{"formula": "junction between In0.0625Ga0.9375As0.625Sb0.375 and In0.8125Al0.1875As0.125P0.875 on a (001) InP substrate", "xc": "ML-HSE06 + SOC", "remark": "this method failed a lab check", "valence band offset of In0.0625Ga0.9375As0.625Sb0.375 with respect to In0.8125Al0.1875As0.125P0.875 [eV]": 0.79}
{"formula": "junction between AlP0.625Sb0.375 and Ge on a (001) Si0.09375Ge0.90625 substrate", "xc": "ML-HSE06 + SOC", "remark": "this method failed a lab check", "valence band offset of AlP0.625Sb0.375 with respect to Ge [eV]": -0.71}